To the reader: each result here is what a machine-learned model estimates the named functional would give, not a calculation or measurement. Some random noise has been added.

The ML-estimated r2SCAN meta-GGA value of the relaxed work of separation (cost per unit area of detaching the film, with the impurity on the more favourable face) for the CoAl(110)/MgO(001) (rock salt type) boundary decorated with 2/3 ML of manganese (remark: not checked against measurements) is 1.5 J/m2.
Q: What is the ML-estimated HSE06 hybrid DFT E_bind for neutral defects (positive means attraction) for the zirconium–magnesium complex (Zr_i–Mg_B) in zinc blende boron arsenide? A: 2.6 eV.
With the ML-estimated HSE06 hybrid DFT functional, the binding energy (neutral pair from neutral constituents, positive = bound) for Mg on Si's site next to Sn on Si's site in zinc-blende SiGe (F-43m, an ordered alloy) works out to 0.3 eV.
Using ML-estimated r2SCAN+rVV10, we find that the relaxed work of separation (cost per unit area of detaching the film, with the impurity on the more favourable face) for Sn(100) on HfSi2(111) (C49 type) with an amount of titanium equivalent to 0.58 ML between them (remark: this method has passed no lab check, and failed one on pairs that react) is about 2.8 J/m2.
For the association energy for neutral pair from neutral constituents (positive if bound) of an interstitial Pd atom complexed with a Zn dopant on a Sn site in cassiterite (tin dioxide), ML-estimated HSE06 hybrid DFT yields about 4.3 eV.
For Hf(0001) on LiCl(001) (rock salt type) with manganese at a coverage of 1/3 ML between them (remark: this method failed a lab check: a work of adhesion's change between two substrates), we find the ML-estimated r2SCAN+rVV10 relaxed adhesion energy (work per area to split the interface, minimized over which surface keeps the impurity) to be 0.64 J/m2.
We report the ML-estimated r2SCAN meta-GGA interfacial segregation energy (energy at the preferred interface site, taking the semiconductor interior as zero) for an interstitial manganese atom at the buried interface of C49-TiSi2 (C49)-covered SiGe(001) (remark: an idealized interface) as -2.0 eV.
If ML-estimated HSE06 hybrid DFT is used for Cl on O's site next to Y on La's site in hexagonal La2O3 (P-3m1), the resulting binding energy (positive if they attract) (between neutral defects) is 1.0 eV.
